Values estimated by a neural network for possibly hypothetical materials.

compound; symmetry; case; functional; remark; result
bilayer TiOCl; -; -; ML-r2SCAN+rVV10; this method failed a lab check; reversible work of separation per unit interface area 0.22 J m-2
silicon zirconium aluminum oxynitride glass (Si0.51Zr0.36Al0.13O0.737N0.799); -; -; ML-r²SCAN; a learned potential made the glass; static dielectric constant ε0 14
MoB/AlGaN2(10-10) interface; -; -; ML-r²SCAN; -; interfacial energy 2.6 J m-2
(010)-oriented Zr3UC4 surface; P2/c, No. 13; -; ML-r²SCAN; -; work function φ 2.9 eV
AcEuFe6O12; C2/c; -; ML-HSE; -; estimated VBM–CBM gap 2.8 eV
crystalline PdRu/a-Al2O3 gate stack; -; -; ML-r²SCAN; a learned potential made the glass; unrelaxed work of adhesion 1.2 J m-2
Zr; P63/mmc; dilute Ba solute; ML-r²SCAN; -; impurity solution energy relative to its pure element 2.4 eV
LaCuOSe(101) (P4/nmm) grown on Mg2Ge(110) (Fm-3m); -; -; ML-r2SCAN+rVV10 with HSE06 band edges; -; valence band offset Ev(film) − Ev(substrate) -1.2 eV
BeMgO2; P6_3mc, No. 186; -; ML-r²SCAN; -; estimated VBM–CBM gap 5.3 eV
PbSnO3/Ba0.5Sr0.5ZrO3 on SrHf0.75Ti0.25O3(001); -; -; an ML model of a dielectric-dependent hybrid + spin-orbit coupling; this method failed a lab check; valence band offset Ev(first layer) − Ev(second layer) 0.9 eV
amorphous SiZnN2 on 4H-SiC; -; -; ML-r2SCAN with hybrid band edges; "a learned potential made the glass; this method failed a lab check"; conduction band offset Ec(insulator) − Ec(semiconductor) 0.3 eV
Sm2S2O7; Fd-3m, No. 227; -; ML-r2SCAN and HSE06; -; static relative permittivity 20